Formula; Space group; Case; Theory; Result
hexagonal Pt2TiAg; P63/mmc, hexagonal; (10-10) surface plane; ML-RPBE; DFT (RPBE) adsorption energy for C* 2.69 eV
tetragonal Sc2TiNbMoIn; P4/mmm, tetragonal; (100) surface plane; ML-r2SCAN; r2SCAN-calculated adsorption energy E_ads for OH -2.58 eV
orthorhombic Ga2ZnIn5; Pnnm, orthorhombic; (100) surface plane; an ML model of the study of adsorption in HSE06 (starting from r2SCAN's structures); hydrogen adsorption energy calculated with the HSE06 hybrid functional 0.40 eV
tetragonal Pd2Cu10AgAu11; P4/mmm, tetragonal; (101) surface plane; ML-RPBE; DFT (RPBE) adsorption energy for O* 1.62 eV
monoclinic PrAu9Zn3; C2/m, monoclinic; (010) surface plane; ML-RPBE; RPBE Ead(H2O) -0.46 eV
hexagonal Se2BiC; P63/mmc, hexagonal; (0001) surface plane; ML-r2SCAN; meta-GGA (r2SCAN) adsorption energy for *F 0.27 eV
orthorhombic YNiGe; Pnma, orthorhombic; (101) surface plane; an ML model of the study of adsorption in HSE06 (starting from r2SCAN+rVV10's structures); sulfur adsorption energy calculated with the HSE06 hybrid functional -2.60 eV
hexagonal Pt3In2Sn; P6/mmm, hexagonal; (10-10) surface plane; an ML model of the study of adsorption in HSE06+D4 (starting from r2SCAN+rVV10's structures); CO adsorption energy (HSE06+D4) -1.06 eV
tetragonal U2FeCO; I4/mmm, tetragonal; (110) surface plane; ML-RPBE; DFT (RPBE) adsorption energy for O* -1.85 eV
tetragonal Na2PtSi; I4/mmm, tetragonal; (312) surface plane; ML-RPBE; DFT (RPBE) adsorption energy for C* 3.55 eV
La2Sn2O5; R-3m; (11-20) surface; ML-RPBE; DFT (RPBE) adsorption energy for H* 0.35 eV
cubic GdPd; Pm-3m, cubic; (110) surface plane; ML-RPBE; RPBE Ead(OH) -1.66 eV
MnNi3; Pm-3m; (111) surface; ML-RPBE; DFT (RPBE) adsorption energy for N* -0.11 eV
tetragonal Ca4Zn3Sb; I4/mmm, tetragonal; (100) surface plane; ML-RPBE; DFT (RPBE) adsorption energy for S* -2.50 eV
triclinic In3Ag2RuSe4O20; P-1, triclinic; (01-1) surface plane; ML-r2SCAN; r2SCAN-calculated adsorption energy E_ads for NH3 -1.46 eV
tetragonal Cs2NbSBr5; I4mm, tetragonal; (101) surface plane; ML-RPBE; DFT (RPBE) adsorption energy for S* 0.90 eV
trigonal Hf2Sn2C; P-3m1, trigonal; (11-20) surface plane; ML-r2SCAN; meta-GGA (r2SCAN) adsorption energy for *H -0.67 eV
triclinic Ga9Ni7P6; P-1, triclinic; (01-1) surface plane; ML-RPBE; DFT (RPBE) adsorption energy for O* -0.06 eV
tetragonal ScCr2B2; I4/mmm, tetragonal; (110) surface plane; ML-RPBE; DFT (RPBE) adsorption energy for S* -2.91 eV
hexagonal Zr2Fe3S; P63/mmc, hexagonal; (0001) surface plane; ML-r2SCAN; meta-GGA (r2SCAN) adsorption energy for *F -2.29 eV
tetragonal Zr3CrAg13Pd3; P4/nmm, tetragonal; (001) surface plane; an ML model of the study of adsorption in HSE06+D4 (starting from r2SCAN's structures); energy change on nitrogen adsorption using the HSE06 hybrid functional with Grimme's D4 dispersion 1.36 eV
monoclinic CaAs4; C2, monoclinic; (101) surface plane; ML-RPBE; DFT (RPBE) adsorption energy for C* 3.65 eV
tetragonal ScZr2GaC; P4/mmm, tetragonal; (102) surface plane; an ML model of the study of adsorption in HSE06 (starting from r2SCAN's structures); oxygen adsorption energy calculated with the HSE06 hybrid functional -3.07 eV
CoNi4Be8; Cmcm; (011) surface; ML-RPBE; RPBE Ead(CO) -1.71 eV
orthorhombic Sc3Ti9Mn10Ga2; Immm, orthorhombic; (103) surface plane; ML-RPBE; DFT (RPBE) adsorption energy for H* -0.83 eV
rhombohedral CrHf3Se6; R-3, rhombohedral; (01-12) surface plane; an ML model of the study of adsorption in HSE06 (starting from r2SCAN's structures); E_ads of CO (HSE06) -1.22 eV
monoclinic ZnSbTe; C2/m, monoclinic; (100) surface plane; ML-r2SCAN; meta-GGA (r2SCAN) adsorption energy for *H 1.11 eV
Y2FeCr2F15; R-3c; (10-110) surface; ML-RPBE; DFT (RPBE) adsorption energy for S* 0.46 eV
Dy5Y6BS8; I4/m; (102) surface; ML-r2SCAN; meta-GGA (r2SCAN) adsorption energy for *O -2.48 eV
tetragonal Sc4Si2N; I4/mmm, tetragonal; (001) surface plane; ML-RPBE; DFT (RPBE) adsorption energy for H* 0.09 eV
cubic ThCa; Pm-3m, cubic; (110) surface plane; ML-RPBE; DFT (RPBE) adsorption energy for O* -2.92 eV
orthorhombic TiCo2Sn3; Cmmm, orthorhombic; (001) surface plane; ML-RPBE; DFT (RPBE) adsorption energy for H* -0.62 eV